{"compound": "glassy Hf25Mg9.3Sc8.1O30N27.7", "method": "ML-r2SCAN", "remark": "a learned potential made the glass", "static dielectric constant": 21.8}
{"compound": "KInP2S7", "space_group": "C2, #5", "method": "ML-r2SCAN", "remark": "without LO-TO splitting", "ω_max(Γ) [cm⁻¹]": 599}